Properties predicted by machine learning for known or invented materials (not simulated directly).

Calculations on O-site N (N_O) in LaAcO6 (space group P-4m2, no. 115) with ML-DD-RSH-CAM (remark: further charges may be stable) yield an E(0/-) - E_VBM of 4.21 eV.
Calculations on an Al-on-Sr antisite defect (Al_Sr) in Al2Sr3N4 (space group C2/c, no. 15) with ML-DFT-HSE06 (remark: further charges may be stable) yield an E(0/-) - E_VBM of 2.92 eV.
With ML-DD-RSH-CAM, we obtain for a Se-on-Sb antisite defect (Se_Sb) in BiSbSe3 (space group Pnma, no. 62) (remark: further charges may be stable) an E(0/-) - E_VBM of 0.80 eV.
With ML-r²SCAN+rVV10 with HSE06 band edges, we obtain for Tb on Sr's site in Sr2MgBiSb (space group Cmc21) (remark: further charges may be stable; 4f levels left out) an E(0/-) - E_VBM of 1.37 eV.